Estimates, from a fitted model

Columns: ML-estimated incompressibility [GPa]; ML-estimated formation enthalpy [eV atom⁻¹]; ML-estimated highest phonon frequency [cm⁻¹]
Zr0.5Mg0.5H1.96 | 77 -0.41 1488
BiSe2 (C2/m) | 34.0 -0.27 252
Br2MnO6 | 21.5 -0.43 899
CrP3Pr | 111 -0.9 437
Ce6Ta2Nb2O19 | 133 -3.5 764
Al9Fe3Gd | 111 -0.36 399
Sn2Sm2Sr | 48.4 -0.79 154
Cr3O4 | 214 -2.3 657
MoIn2As4 | 45.1 -0.18 315
LaRh4Sb12 | 96 -0.47 218
GaNb7 | 181 -0.12 243
CF8FeMgSr | 61 -3.1 858
Ga8Mn4Er | 97 -0.30 282
Ba0.3Ca0.7SrC2O6 | 66 -2.5 1537
NH4P4O6Br | 18.3 -1.4 2554
GaBa2SbO6 (Fm-3m) | 170 -2.6 728
PtICl (Pnma) | 20.1 -0.31 323
Ti0.84Ce0.16O2 (P42/nmc) | 169 -3.4 812
Co4Si2O7(OH)2 | 101 -1.9 2134
Ir0.79Ti0.21O2 | 291 -1.3 786
GdB2 | 148 -0.66 640
Pt14Cu51 | 173 -0.10 239
Ti9YO16 | 190 -3.3 725
NiLiCl3 (P63/mmc) | 25.5 -1.4 396